Estimates, from a fitted model

For each compound: ML-estimated energy gap [eV]; ML-estimated volume per atom [Å³]; ML-estimated θ_D [K]
CrSbSe2, 0.40 22.8 208
Lu2S5 (Pbcn), 2.00 20.3 265
CrKI4O12, 2.63 15.44 248
CsTe0.2I3S0.8 (R3m), 1.64 42.4 102
ZrSm2Na2GeTe7, 0.80 30.9 177
Ba0.94Cu0.06F2, 5.32 19.04 280
ZnS0.98Te0.02 (F-43m), 3.53 20.0 339
Tl0.02TePb0.98, 0.32 33.3 168
TlCs2P2S7, 2.67 29.4 151
strontium nitride, 0.99 22.8 292
CsSn2I4.5Br0.5, 2.29 41.1 109
Ba2SiTe2S2, 2.42 31.2 181
Li4TeN2O6, 3.51 10.48 406
Nb0.3Ta0.7SbO4, 3.23 13.52 352
CuAgCs2GeS4, 2.72 26.9 189
HgY2S4, 1.96 24.7 229
Tl2La(AsO4)3, 3.01 13.84 310
Ge0.53Sn0.47Bi2Te4, 0.20 31.9 154
Cd1.007Te0.945Sb0.0368P0.0123, 1.38 33.4 160
Mg2Ta4H4WO17, 3.82 10.81 430
MoPb6Bi2O12, 2.81 17.92 186
S2Pb, 1.08 23.6 206
K0.4Rb1.6Ge8O17, 4.63 13.69 422
BMo2As2.1P0.9O12, 2.40 13.22 349
Sn0.16Pb0.9Se0.84S0.1, 0.20 28.4 175
La0.77Er0.23VO4, 3.38 14.07 381
ZnSe0.3S0.7, 3.19 20.6 317
Gd1.88La0.12O3, 5.53 15.81 371
CuSbPbS0.6Se2.4, 0.92 24.9 179
PrCs3Br6, 5.15 43.3 115
YBi2S4Cl, 1.41 24.0 226
In0.52Ga0.48As0.2P0.8, 1.75 23.2 336